{"compound": "Sr3Ce3NpN8", "space_group": "R-3m, No. 166", "method": "ML-r2SCAN meta-GGA", "c-axis hole effective mass [m0]": 15.9}
{"compound": "Ba(OH)Br", "space_group": "Pnma", "method": "ML-r2SCAN meta-GGA", "c-axis hole effective mass [m0]": 4.1}
{"compound": "NaTl8Ag3Ru4F24", "space_group": "I4/mmm", "method": "ML-r2SCAN meta-GGA", "c-axis hole effective mass [m0]": 20.8}
{"compound": "CdSn2O2IF", "space_group": "Pnnm", "method": "ML-r²SCAN+rVV10", "c-axis hole effective mass [m0]": 1.61}
{"compound": "KTl2Co2SbO9", "space_group": "P-1, No. 2", "method": "ML-r²SCAN+rVV10", "c-axis hole effective mass [m0]": 10.7}
{"compound": "Ca3YCrO6", "space_group": "R-3c", "method": "ML-r²SCAN+U", "c-axis hole effective mass [m0]": 7.7}
{"compound": "Na2LiCl3", "space_group": "P-3m1", "method": "ML-r2SCAN meta-GGA", "c-axis hole effective mass [m0]": 3.3}
{"compound": "zinc aluminum telluride", "space_group": "I-42m, No. 121", "method": "ML-r²SCAN+rVV10", "c-axis hole effective mass [m0]": 1.01}
{"compound": "Nb4Hg2GeO14", "space_group": "P41, No. 76", "method": "ML-r2SCAN meta-GGA", "c-axis hole effective mass [m0]": 5.0}
{"compound": "LuAlS3", "space_group": "Cmc21, No. 36", "method": "ML-r²SCAN+rVV10", "c-axis hole effective mass [m0]": 1.40}
{"compound": "LaErGa6O12", "space_group": "Cc", "method": "ML-r2SCAN meta-GGA", "c-axis hole effective mass [m0]": 6.6}
{"compound": "Dy3FeInS7", "space_group": "P63", "method": "ML-r2SCAN meta-GGA", "c-axis hole effective mass [m0]": 2.11}
{"compound": "Cs2RbPuPaTe2Cl7", "space_group": "C2/m, No. 12", "method": "ML-r²SCAN+rVV10", "c-axis hole effective mass [m0]": 6.8}
{"compound": "LuYAl2O6", "space_group": "Pmn21", "method": "ML-r2SCAN meta-GGA", "c-axis hole effective mass [m0]": 3.0}
{"compound": "Ag2Bi2O2SeS", "space_group": "P4mm, No. 99", "method": "ML-r2SCAN meta-GGA", "c-axis hole effective mass [m0]": 2.02}
{"compound": "FeMnLuO6", "space_group": "P42nm", "method": "ML-r²SCAN+U", "c-axis hole effective mass [m0]": 2.54}